# Output of a DFT surrogate for materials that may not exist (not simulated directly)

H$_{10}$C$_{11}$S$_{7}$N$_{2}$ [P2$_{1}$/c, #14] by ML-r2SCAN+rVV10 => shear modulus 6 GPa
YBS$_{3}$ [Pna2$_{1}$, #33] by ML-DFT-r2SCAN (remark: without LO-TO splitting) => highest zone-center phonon 878 cm⁻¹
a-Y$_{16.8}$Hf$_{7.3}$Ta$_{7}$Zr$_{3.8}$O$_{65}$ by ML-r2SCAN with HSE06's shift (remark: a learned potential made the glass; this method failed a lab check) => estimated Tauc gap 5.1 eV
In$_{x}$Al$_{1-x}$As (x = 0.4375)/In$_{0.8125}$Ga$_{0.1875}$As$_{0.625}$P$_{0.375}$ heterojunction, coherently strained to (001)-oriented GaAs by ML-HSE06 + SOC (remark: this method failed a lab check) => hole barrier from the first layer into the second -0.2 eV
Bi$_{2}$Te$_{6}$As$_{4}$Pd$_{9}$ [P-62m, #189] by ML-r2SCAN+rVV10 => plasma frequency 3.5 eV
RuAl(110)/ilmenite-type MgTiO$_{3}$(10−14) stack by ML-r2SCAN+rVV10 with HSE06 band edges => electron barrier 1.2 eV
RuAl(110)/fluorite-type CaF$_{2}$(110) stack by ML-r2SCAN+rVV10 with HSE06 band edges => electron barrier 3.9 eV
Na$_{3}$Y(CO$_{3}$)$_{3}$ [Ama2, #40] by ML-DFT-r2SCAN => bulk modulus 66 GPa
EuIrAgH$_{6}$ [F-43m, #216] by ML-DFT-HSE06 => estimated band gap 1.6 eV
monolayer SnSe on Ni(111) by ML-r2SCAN+rVV10 with HSE06 band edges (remark: this method failed a lab check) => electron barrier 0.6 eV
a-GeSiSeS (atomic ratio Ge:Si:Se:S = 49:7:16:28) by ML-r2SCAN+D3 (remark: a learned potential made the glass) => estimated gap without tail states 1.5 eV
BaAg$_{2}$Se$_{2}$ [I4$_{1}$/amd, #141] by ML-r2SCAN and r2SCAN+rVV10 => static dielectric constant 12